amorphous 84.4SiO2-15.6Lu2O3 (mol%) / ML-r2SCAN+rVV10 (remark: a learned potential made the glass) / density 3.99 g/cm³
tetragonal SrHgTe2 (space group I4/mcm) / ML-r2SCAN+rVV10 (remark: without LO-TO splitting) / highest zone-center phonon frequency 161 cm-1
NbPd3/SiGe (001) Schottky contact / ML-DFT (r2SCAN) / interface energy -0.01 J/m²
amorphous 30.4Y2O3-51.9SiO2-17.8Ta2O5 (mol%) / ML-DFT (r2SCAN) (remark: a learned potential made the glass) / static dielectric constant 12.8
rhombohedral ZrCuPdPt5 (space group R-3m) / ML-DFT (r2SCAN) / bulk modulus 224 GPa
interface of AlAs1−xPx (x = 0.1875) with InxAl1−xP (x = 0.6875) on a (001) GaAs substrate / ML-HSE06 + spin-orbit coupling (remark: this method failed a lab check) / electron barrier from the first layer into the second 0.23 eV
cubic SrCa3O4 (space group Pm-3m) / ML-hybrid DFT (HSE06) / electronic permittivity 3.37
amorphous W68N32 / ML-DFT (r2SCAN) (remark: a learned potential made the glass) / formation energy 0.09 eV/atom